Estimates for ideal, clean interfaces

ML-predicted r²SCAN+rVV10 gives the AlB2(10-12)/Ru(10-11) interface a work of separation of 4.6 J/m².